In0.8125Al0.1875As0.5P0.5/InP on GaAs(001)
functional: ML-HSE06 + SOC
remark: this method failed a lab check
hole barrier from the first layer into the second: 0.19 eV

junction between Al0.1875Ga0.8125P0.5Sb0.5 and Al0.875Ga0.125P, (110) orientation, at the in-plane lattice constant of GaP
functional: ML-HSE06 + SOC
remark: this method failed a lab check
hole barrier from the first layer into the second: 1.57 eV

junction between AlP0.5As0.5 and Ga0.875Al0.125As, (001) orientation, at the in-plane lattice constant of GaAs
functional: ML-HSE06 + SOC
remark: this method failed a lab check
hole barrier from the first layer into the second: -0.69 eV

junction between AlN and In0.1875Al0.3125Ga0.5N, (10−10) orientation, at the in-plane lattice constant of AlN
functional: ML-HSE06 + SOC
remark: this method failed a lab check
hole barrier from the first layer into the second: -0.88 eV